Task: estimate the ML-r2SCAN meta-GGA result for the point defect V_Ba^{0} in Sc3NiBa3 (C2/m, #12) (barium chemical potential at its upper limit).
Answer: defect formation enthalpy ΔHf 1.10 eV

Q: What does ML-r2SCAN+rVV10 give for the point defect V_Cl^{0} in K2MgBr2Cl2 (I4/mmm, #139) (chlorine chemical potential at its upper limit)?
A: The defect formation enthalpy ΔHf is 4.71 eV.

Task: estimate the ML-r2SCAN meta-GGA result for the point defect V_O^{0} in Sc2Mn2O7 (Fd-3m, #227) (oxygen chemical potential at its upper limit).
Answer: defect formation enthalpy ΔHf 2.88 eV

Q: What does ML-r2SCAN meta-GGA give for the point defect V_As^{0} in CdGeAs2 (I-42d, #122) (arsenic chemical potential at its upper limit)?
A: The defect formation enthalpy ΔHf is 1.94 eV.